compound  theory  remark  electron barrier [eV]
TiAl2/AlN (10-10)  ML-r2SCAN with HSE06 band edges  this method failed a lab check  2.48
MoNi3/Si (110)  ML-r2SCAN with HSE06 band edges  this method failed a lab check  0.54
ZrOs/ZnS (001)  ML-r2SCAN with HSE06 band edges  this method failed a lab check  0.88
VCoSi/Ga2AsSb (001)  ML-r2SCAN with HSE06 band edges  this method failed a lab check  0.17
HfRu/CdZnTe2 (110)  ML-r2SCAN with HSE06 band edges  this method failed a lab check  0.42
Y5Si3/GaN (10-10)  ML-r2SCAN with HSE06 band edges  this method failed a lab check  0.85
Mo2N/AlGaSb2 (110)  ML-r2SCAN with HSE06 band edges  this method failed a lab check  0.38
CoIn3/InAs (110)  ML-r2SCAN with HSE06 band edges  this method failed a lab check  -0.31
WIr3 on F-terminated diamond(110)  ML-r2SCAN with HSE06 band edges  this method failed a lab check  1.17
LaIr2/Ga2AsSb (110)  ML-r2SCAN with HSE06 band edges  this method failed a lab check  0.09
Au2Bi/AlGaN2 (0001)  ML-r2SCAN with HSE06 band edges  this method failed a lab check  1.57
Hf2Si/InAlAs2 (001)  ML-r2SCAN with HSE06 band edges  this method failed a lab check  0.53
Ag3Sn/c-BN (110)  ML-r2SCAN with HSE06 band edges  this method failed a lab check  2.05
V2C/O-terminated diamond (100)  ML-r2SCAN with HSE06 band edges  this method failed a lab check  3.28
ZrZn/3C-SiC (100)  ML-r2SCAN with HSE06 band edges  this method failed a lab check  0.34
ReB2 on InAlAs2(001)  ML-r2SCAN with HSE06 band edges  this method failed a lab check  0.53